HfSr2Rh2CuAl3 (I-43m) by ML-DFT (r2SCAN) -> hydrostatic bulk modulus 76 GPa
La9Ti2Pd4 (I-42m) by ML-DFT (r2SCAN) -> lowest plasmon 11 eV
HfZrN (F-43m) by ML-DFT (r2SCAN) -> Young's modulus 207 GPa
La2Al3Zn2 (C2/m, #12) by ML-DFT (r2SCAN) -> states at the Fermi level 0.42 per eV per atom
Ti2CoPt (Pmma) by ML-DFT (r2SCAN) -> hydrostatic bulk modulus 178 GPa
Zr2Ni9Zn (P4/mmm, #123) by ML-DFT (r2SCAN) -> unscreened plasma energy of free electrons 2.7 eV
Sr2Zn2Ga (C2/m) by ML-DFT (r2SCAN) -> cohesive energy with spin-orbit coupling 2.2 eV/atom
CsLiO (C2/m, #12) by ML-r2SCAN with spin–orbit coupling -> valence spin splitting 0.0 meV
Au3Ru4Al (I4/mmm, #139) by ML-DFT (r2SCAN) -> mean sound speed 2.5 km/s
Cu3Rh2Mg3 (P-62m, #189) by ML-DFT (r2SCAN) -> lowest plasmon 11 eV
Zr3Ti2Ga3 (P63/mcm, #193), neutral Zr vacancy defect (Vac(Zr)), Zr-rich growth conditions by ML-DFT (r2SCAN) -> unrelaxed formation energy 3.9 eV
Pd5GaP (P4/mmm, #123) by ML-DFT (r2SCAN) -> resistivity times mean free path along worst axis 37 ×10⁻¹⁶ Ω m²
amorphous Y31Si29Ti23Ge17 oxide by ML-r2SCAN+rVV10 (remark: a learned potential made the glass) -> mean bond length 2.00 Å
SrRh2As2 (P4/nmm, #129) by ML-DFT (r2SCAN) -> mean interband ε2 from 800 to 2500 nm 34
barium pyrovanadate (P-1, #2), Ba-on-vanadium antisite (Ba(V)), defect formation energy minimized over growth conditions by ML-r2SCAN with HSE06 band edges (remark: further charges may be stable) -> formation energy with Fermi level at valence band top (charge -1) 7.2 eV
KV2AsO8 (P-3, #147) by ML-r2SCAN with spin–orbit coupling -> r2SCAN gap with the coupling 3.1 eV